According to ML-r²SCAN, monoclinic Mo₄NbBe₃Ta₆ (C2/m) has a bare plasma frequency ωpl of 4.00 eV.
According to ML-r2SCAN, from the Fermi surface, tetragonal Ta₉HfSr₄O₁₈ (I4/mmm) has a ⟨ωp⟩ of 2.40 eV.
According to ML-r²SCAN, rhombohedral RhCuLi₂Sr₂ (R3̄m) (remark: without LO-TO splitting) has a maximum zone-center phonon frequency (no LO-TO splitting) of 359 cm^-1.
At the ML-HSE06 on a learned potential's paths level, migration of the P vacancy in monoclinic ZnP₂O₆ (Cc) (ion charge: 3, path: the easiest) shows an activation energy for migration of 1.67 eV.
According to ML-HSE06 + SOC, the interface of GaSb₀.₆₈₇₅As₀.₃₁₂₅ with Cd₀.₄₃₇₅Zn₀.₅₆₂₅Se, coherently strained to (001)-oriented GaAs (remark: this method failed a lab check) has a valence band offset (GaAs₀.₃₁₂₅Sb₀.₆₈₇₅ relative to Zn₀.₅₆₂₅Cd₀.₄₃₇₅Se) of 1.59 eV.
According to ML-r²SCAN, monoclinic Ga₂Cd₂Zn₂Mn₃Ti₃ (P2/m) has a heat of formation of -0.20 eV/atom.
At the ML-r2SCAN with HSE06 band edges level, H on the C site in monoclinic C₁₂H₁₁NO₃ (Pc) (at the chemical potential limit most favorable to the defect) (remark: further charges may be stable) shows a defect formation energy with EF halfway between the VBM and CBM of 1.22 eV.
At the ML-r2SCAN+rVV10 level, Li(110) (Im3̄m) on CdSiAs₂(110) (I4̄2d) (remark: this method failed a lab check) shows an ideal work of separation (W_sep) of 1.76 J/m².
At the ML-HSE06 + SOC level, the interface of AlSb₀.₃₇₅As₀.₆₂₅ with Al₀.₈₇₅In₀.₁₂₅As, coherently strained to (001)-oriented Al₀.₄₃₇₅Ga₀.₅₆₂₅Sb (remark: this method failed a lab check) shows a conduction band offset (In₀.₁₂₅Al₀.₈₇₅As relative to AlAs₀.₆₂₅Sb₀.₃₇₅) of -0.10 eV.
At the ML-r2SCAN+rVV10 with HSE06 band edges level, ML SnS₂/Sb(011̄2) (remark: this method failed a lab check) shows an n-type Schottky barrier of 0.23 eV.
At the ML-r²SCAN level, the (110) tetragonal BeCdS₂ surface (I4̄2d) (from the bulk band edges) shows an ionization energy of 6.36 eV.
At the ML-r²SCAN level, the (110) tetragonal MgZn₁₀Si₇Ag₁₄S₃₂ surface (P4̄) shows a surface energy σ of 0.47 J/m².
At the ML-r2SCAN+rVV10 with HSE06 band edges level, V₃Sn(111) (Pm3̄n) on Se(101̄0) (P3₁21), coincidence cell 2 (remark: this method failed a lab check) shows an n-type Schottky barrier of 1.18 eV.
At the ML-r²SCAN level, Zr3Mn3Ge5Mo3 (Amm2) shows a bare plasma frequency ωpl of 1.77 eV.
At the ML-r²SCAN level, triclinic In₄Au₅Mg (P1) shows a shear modulus μ of 16.5 GPa.
At the ML-r2SCAN+rVV10 level, a stack of two Ge₂Te monolayers (remark: this method failed a lab check) shows a work of adhesion (Wad) of 0.342 J/m².
At the ML-HSE level, monoclinic BeRbCsCl₄ (P2₁/m) shows a predicted electronic band gap of 6.90 eV.
According to ML-HSE06 + SOC, the interface of Sn with Ga₀.₅In₀.₅P, coherently strained to (001)-oriented Ge₀.₉Sn₀.₁ (remark: this method failed a lab check) has a valence band offset (Sn relative to In₀.₅Ga₀.₅P) of 0.82 eV.
At the ML-r²SCAN level, trigonal NiTl₄Sb₃ (P3m1) shows a heat of formation of 0.01 eV/atom.
According to ML-r2SCAN+rVV10, tetragonal Mg₇Rb₂Te₈ (P4̄m2) has a shear modulus μ of 12.9 GPa.
According to ML-G0W0 with spin-orbit coupling, tetragonal Co₅Nb₄As₅ (I4̄) has a predicted electronic band gap of 1.21 eV.
According to ML-r²SCAN, RbAlMo2O8 (P4/nnc) has an electronic dielectric constant of 2.80.
At the ML-r2SCAN+rVV10 with HSE06 band edges level, MoSi₂(001) (I4/mmm) on NaBr(100) (Fm3̄m) (remark: this method failed a lab check) shows an n-type Schottky barrier of 2.61 eV.
According to ML-r2SCAN, quasi-harmonic to first order, YLa5Si3 (Pnma) has an αV/3 at 300 K (r2SCAN) of 10.6 ppm/K.